In4SnSe7 (Pc) was studied in ML-r2SCAN and r2SCAN+rVV10, where its static ε_r equals 14.0. Within ML-r2SCAN and r2SCAN+rVV10, Ba2 Br1 N1 (R-3m) is found to have an optical dielectric constant of 4.98.